(010) monoclinic BBeInS<sub>4</sub> surface (C2/m), from the bulk band edges
functional: ML-DFT-HSE06
E<sub>vac</sub> − E<sub>VBM</sub>: 6.83 eV

monoclinic CeMgNa<sub>2</sub>S<sub>4</sub> (P2/m)
functional: ML-DFT-r2SCAN
G: 27.8 GPa

C4O3 (I41/amd), (101) surface
functional: ML-DFT-r2SCAN
E<sub>vac</sub> − E<sub>VBM</sub>: 7.27 eV

amorphous Ge–Si–As–Se (24 at.% Ge, 28 at.% Si, 20 at.% As and 28 at.% Se)
functional: ML-r2SCAN with HSE06's shift
remark: a learned potential made the glass; this method failed a lab check
estimated E<sub>Tauc</sub>: 1.07 eV

orthorhombic C<sub>4</sub>H<sub>14</sub>F<sub>5</sub>N<sub>2</sub>Ga (Ibam)
functional: ML-r2SCAN+rVV10
remark: without LO-TO splitting
ω<sub>max</sub>(Γ): 3492 cm-1

single-layer WSSe (S side down)/ZrSiTe
functional: ML-r2SCAN+rVV10
unrelaxed work of separation W<sub>sep</sub>: 0.28 J/m^2

I-42m Cu2ZnGeS4(001) on R-3m KDyS2(10-14)
functional: ML-r2SCAN+rVV10
remark: this method failed a lab check
work of interfacial separation: 0.78 J/m^2

monoclinic CaH<sub>2</sub>N<sub>2</sub>Sr<sub>3</sub> (Cm)
functional: ML-DFT-r2SCAN
hole effective mass: 10.8 mₑ

monoclinic Ag<sub>3</sub>Mg<sub>3</sub>Sc<sub>4</sub> (P2<sub>1</sub>/m)
functional: ML-DFT-r2SCAN
estimated energy gap: 0.00 eV

rhombohedral Mg<sub>5</sub>Pb<sub>4</sub> (R3)
functional: ML-r2SCAN+rVV10
estimated energy gap: 0.00 eV

(100) tetragonal GdO<sub>31</sub>Sr<sub>7</sub>TaTe<sub>7</sub> surface (I4<sub>1</sub>/a), from the bulk band edges
functional: ML-DFT-HSE06
E<sub>vac</sub> − E<sub>VBM</sub>: 6.40 eV

W–Ir–Pt glass (48 at.% W, 36 at.% Ir and 16 at.% Pt)
functional: ML-DFT-r2SCAN
remark: a learned potential made the glass; the modulus is about 15% above a fully relaxed glass's
elastic modulus: 209 GPa

monoclinic CsF<sub>4</sub>RbTl<sub>2</sub> (P2/m), Rb<sub>i</sub>
functional: ML-DD-RSH-CAM
remark: further charges may be stable
(+/0) charge transition level above the VBM: 5.26 eV

triclinic FGe<sub>3</sub>Li<sub>4</sub>O<sub>12</sub>Sc<sub>3</sub> (P1)
functional: ML-DFT-r2SCAN
electronic dielectric constant: 3.27

triclinic AlCs<sub>2</sub>Mo<sub>4</sub>NiO<sub>16</sub> (P-1)
functional: ML-r2SCAN+U, with HSE06's ε∞
ε(0): 7.6

ErS on α-Ga2O3(11-20)
functional: ML-r2SCAN with HSE06 band edges
remark: this method failed a lab check; 4f levels left out
n-type Schottky barrier height: 0.32 eV

SrS(100) [Fm-3m] contacted by Ti<sub>2</sub>O<sub>3</sub>(11-20) [R-3c]
functional: ML-r2SCAN+rVV10 with HSE06 band edges
remark: this method failed a lab check
n-type Schottky barrier height: 0.87 eV

orthorhombic Se<sub>4</sub>SnSr<sub>2</sub> (Ama2), Se<sub>Sn</sub>
functional: ML-r2SCAN+rVV10 with HSE06 band edges
remark: further charges may be stable
(0/−) charge transition level above the VBM: 1.82 eV

Sr<sub>3</sub>W/a-Al<sub>2</sub>O<sub>3</sub> interface
functional: ML-DFT-r2SCAN
remark: a learned potential made the glass
unrelaxed work of separation: 2.55 J/m^2

TeO<sub>2</sub>(100) [P4<sub>1</sub>2<sub>1</sub>2] with a NaTlO<sub>2</sub>(10-14) [R-3m] overlayer
functional: ML-r2SCAN+rVV10 with HSE06 band edges
valence band offset of NaTlO<sub>2</sub> with respect to TeO<sub>2</sub>: 0.10 eV

junction between Si<sub>0.6875</sub>Ge<sub>0.3125</sub> and Si<sub>0.65625</sub>Ge<sub>0.34375</sub> grown on Si(110)
functional: ML-HSE06 + SOC
remark: this method failed a lab check
valence band offset of Si<sub>0.6875</sub>Ge<sub>0.3125</sub> with respect to Si<sub>0.65625</sub>Ge<sub>0.34375</sub>: -0.03 eV

orthorhombic Al<sub>8</sub>CN<sub>6</sub>O (Pmn2<sub>1</sub>)
functional: ML-DFT-r2SCAN
remark: without LO-TO splitting
ω<sub>max</sub>(Γ): 858 cm-1

SrHgCl4F16 (Pc)
functional: ML-DFT-HSE06
estimated energy gap: 4.73 eV

Ta3Al4InHgO16 (Pbcn)
functional: ML-DFT-r2SCAN
bulk elastic modulus: 215 GPa

monoclinic Ca<sub>2</sub>O<sub>6</sub>RuY (Pc), Va<sub>O</sub>, growth conditions most conducive to defect formation
functional: ML-r2SCAN with HSE06 band edges
remark: further charges may be stable
defect formation enthalpy with the Fermi energy at midgap: 1.19 eV

triclinic MgNiO<sub>6</sub>Y<sub>2</sub> (P-1)
functional: ML-r2SCAN+U
hole effective mass: 3.04 mₑ

triclinic C<sub>12</sub>H<sub>8</sub>BrCuN<sub>2</sub> (P-1)
functional: ML-r2SCAN+rVV10
hole effective mass: 9.4 mₑ

tetragonal AsO<sub>4</sub>Sc (I4<sub>1</sub>/amd), Mg<sub>Sc</sub>
functional: ML-r2SCAN with HSE06 band edges
remark: further charges may be stable
(0/−) charge transition level above the VBM: 1.24 eV

Co–Zn–Nb–Ta glass (49 at.% Co, 29 at.% Zn, 11 at.% Nb and 11 at.% Ta)
functional: ML-DFT-r2SCAN
remark: a learned potential made the glass
formation energy per atom: 0.06 eV per atom

monoclinic Li<sub>5</sub>Na<sub>5</sub>O<sub>10</sub>OsPt (P2<sub>1</sub>/m)
functional: ML-DFT-r2SCAN
r2SCAN-calculated ε<sub>inf</sub>: 4.95

monoclinic Ba<sub>13</sub>Br<sub>9</sub>Cs<sub>5</sub>Pt<sub>6</sub> (C2/m)
functional: ML-r2SCAN+rVV10
formation enthalpy: -1.41 eV per atom

monoclinic CIn<sub>2</sub>Sc<sub>2</sub>Si<sub>2</sub> (C2/m)
functional: ML-DFT-PBEsol
bulk elastic modulus: 82 GPa